Predictions of a model fitted to DFT for known or invented materials (not simulated directly):

Ba2Ta2O7 (space group Cmcm); ML-DFT-r2SCAN; ε_∞: 4.28
monoclinic V7Cr2Fe7Bi7O38 (space group P2/c); ML-r2SCAN+U and HSE06; ε_∞: 5.96
tetragonal HgZnS2 (space group P-4m2); ML-r2SCAN and r2SCAN+rVV10; ε_∞: 7.06
monoclinic Mn2Si13As4P10 (space group Cm); ML-DFT-r2SCAN; ε_∞ (r2SCAN): 13.1
orthorhombic NaTa3O8 (space group Ibam); ML-DFT-HSE06; ε_∞: 4.77
Mg4MnS5 (space group I-4); ML-DFT-r2SCAN; ε_∞ (r2SCAN): 4.03
rhombohedral Ag3VSeTe3 (space group R3m); ML-DFT-HSE06; ε_∞: 6.78
monoclinic MgGa4S7 (space group C2); ML-HSEsol; ε_∞: 4.99
triclinic Na5Mn2AlF12 (space group P-1); ML-HSE06, on the structure from r2SCAN+U; ε_∞: 1.97
cubic LiScRhSb (space group F-43m); ML-DFT-HSE06; ε_∞: 16.2
orthorhombic Be7Zn7Te5Se5S4 (space group Immm); ML-DFT-r2SCAN; ε_∞ (r2SCAN): 6.28
orthorhombic AlTlGa2S6 (space group Pmm2); ML-DFT-HSE06; ε_∞: 5.31
MgMnF6 (space group R-3); ML-r2SCAN+U and HSE06; ε_∞: 2.41
AgNiF3 (space group R-3c); ML-DFT-HSE06; ε_∞: 2.77
orthorhombic Mg2CaS3 (space group Cmc21); ML-DFT-r2SCAN; ε_∞: 3.81
orthorhombic CsAg3O2 (space group Ibam); ML-DFT-r2SCAN; ε_∞ (r2SCAN): 5.08
monoclinic MgHgS2 (space group Cm); ML-DFT-r2SCAN; ε_∞ (r2SCAN): 5.61
orthorhombic Sr2BiNbO6 (space group Cmc21); ML-DFT-r2SCAN; ε_∞: 3.65
tetragonal SrGeP2 (space group I-42d); ML-r2SCAN and r2SCAN+rVV10; ε_∞: 9.1
orthorhombic SrYCsSb2 (space group Cmc21); ML-DFT-HSE06; ε_∞: 6.83
monoclinic MnGe(PO4)3 (space group C2/m); ML-DFT-HSE06; ε_∞: 3.31
tetragonal TlCuMnSe2 (space group I-4m2); ML-DFT-r2SCAN; ε_∞: 9.2
NaErGe2O6 (space group C2/c); ML-DFT-r2SCAN; ε_∞: 3.10
tetragonal CaMg5Zn13Se19 (space group I-4m2); ML-B3LYP; ε_∞: 5.29
rhombohedral La(HCO2)3 (space group R3m); ML-DFT-r2SCAN; ε_∞: 2.88
orthorhombic Y2CS10 (space group P21212); ML-r2SCAN and r2SCAN+rVV10; ε_∞: 4.85
orthorhombic Ba3ZrF10 (space group Cmcm); ML-DFT-HSE06; ε_∞: 2.37
monoclinic BiAsO2S (space group P21/c); ML-DFT-r2SCAN; ε_∞: 6.50
monoclinic Li6Ti2Nb3Ru3O22 (space group C2); ML-DFT-r2SCAN; ε_∞: 7.48
rhombohedral Co3AlO6 (space group R-3); ML-DFT-r2SCAN; ε_∞: 7.11
tetragonal Sr2Ca2Sb2O (space group I4/mmm); ML-DFT-HSE06; ε_∞: 7.28
orthorhombic Rb2MgZnP2 (space group Ibam); ML-DFT-r2SCAN; ε_∞ (r2SCAN): 6.10